Formula; Symmetry; System; Functional; Result
Al1 In2 Lu1 S6; C2/c; for T = 300 K; ML-r2SCAN+rVV10; lattice thermal conductivity without isotope scattering 1.7 W m⁻¹ K⁻¹
As6 Ca6 O27 Si1 Sn2; P2₁; for T = 300 K; ML-r²SCAN; lattice thermal conductivity without isotope scattering 1.1 W m⁻¹ K⁻¹
Fe1 Li1 Se2; Pna2₁; for T = 300 K; ML-r2SCAN+rVV10; lattice thermal conductivity without isotope scattering 6 W m⁻¹ K⁻¹
Cu1 K1 Mn1 O2; C2/m; for T = 300 K; ML-r2SCAN+U; lattice thermal conductivity without isotope scattering 2.9 W m⁻¹ K⁻¹
Lu2 O4 Zn1; C2/m; for T = 300 K; ML-r²SCAN; lattice thermal conductivity without isotope scattering 4 W m⁻¹ K⁻¹
NiTi11O24; C2/m; at 300 K; ML-r2SCAN+U; lattice thermal conductivity without isotope scattering 5 W m⁻¹ K⁻¹
Ga2Se5; I4/m; at 300 K; ML-r2SCAN+rVV10; lattice thermal conductivity without isotope scattering 4 W m⁻¹ K⁻¹
Mn3 S4 Sr1; P2/c; for T = 300 K; ML-r²SCAN; lattice thermal conductivity without isotope scattering 1.4 W m⁻¹ K⁻¹
N4 Ni1 W1 Zr1; Pnma; -; ML-r2SCAN+rVV10; isotope-pure κ_ph at T = 300 K, averaged over directions (BTE, r2SCAN) 8 W m⁻¹ K⁻¹
MgBaSe2; P-42m; temperature: 300; ML-r²SCAN; isotope-pure κ_ph at T = 300 K, averaged over directions (BTE, r2SCAN) 2.5 W m⁻¹ K⁻¹
Cl6 Lu1 Mg1 Rb1; P3̄1c; for T = 300 K; ML-r2SCAN+rVV10; lattice thermal conductivity without isotope scattering 0.8 W m⁻¹ K⁻¹
Ag2GaBS4; I-4; -; ML-r²SCAN; isotope-pure κ_ph at T = 300 K, averaged over directions (BTE, r2SCAN) 1.0 W m⁻¹ K⁻¹